| Formula | Method | Remark | ΔE_form [eV atom⁻¹] |
|---|---|---|---|
| a-Se0.89Te0.07As0.04 | ML-r²SCAN+rVV10 | a learned potential made the glass | 0.09 |